## interface between RhO2 and ZnSe(001)
ML-r2SCAN meta-GGA results
interfacial energy per unit area (γ_int): -0.43 J m-2